compound; symmetry; theory; mean linear thermal expansion at 300 K by r2SCAN [10⁻⁶/K]
hexagonal Zr2Se; P63/mmc, hexagonal; ML-r2SCAN, quasi-harmonic to first order; 7.8
tetragonal NiMn4Se5; I4/mmm, tetragonal; ML-r2SCAN, quasi-harmonic to first order; 16.8